Rh2Pd3Ba(30-31) surface in P6/mmm
functional: ML-r2SCAN
surface energy γ: 1.33 J m-2

Ti3ZrZn2 in P4/mmm
functional: ML-r2SCAN
plasma energy ħω_p: 2.54 eV

LaMg11Rh in C2/m
functional: ML-r2SCAN
plasma energy ħω_p: 3.75 eV

InAs0.6875P0.3125/In0.375Al0.5Ga0.125As0.5Sb0.5 on InP(001)
functional: ML-HSE06 + SOC
remark: this method failed a lab check
valence band offset of InAs0.6875P0.3125 with respect to In0.375Al0.5Ga0.125As0.5Sb0.5: -0.34 eV

Zr2Sc3Se5Br11 in Pmc21
functional: ML-HSE06
high-frequency dielectric constant ε_∞: 4.44

Cu3BaO4 in Pmn21
functional: ML-r2SCAN
electron effective mass: 4.0 m_0

a-Ge0.2As0.15Te0.47Se0.18
functional: ML-r2SCAN+D3
remark: a learned potential made the glass
predicted E_gap (excl. tail states): 1.11 eV

In3MnPr3Ge2 in P-62m
functional: ML-r2SCAN
plasma energy ħω_p: 1.81 eV

Pa-3 PdSb2(100) on Pnma InAsS3(001)
functional: ML-r2SCAN+rVV10
remark: this method failed a lab check
work of interfacial separation: 0.31 J m-2

Y2WO5 in I4/m, (110) surface
functional: ML-r2SCAN
surface energy γ: 1.11 J m-2

SnGaNi14 in P4/mmm
functional: ML-r2SCAN
bulk modulus B: 201 GPa

Ga2CuAsSe2(1 0 0) surface in I-4m2
functional: ML-r2SCAN+rVV10
surface energy γ: 0.70 J m-2